Values estimated by a neural network for known or invented materials (not simulated directly)

When amorphous La61Ti22Nb17 oxide is calculated with ML-r²SCAN with HSE06's shift (remark: a learned potential made the glass; this method failed a lab check), the estimated Tauc gap is 4.62 eV.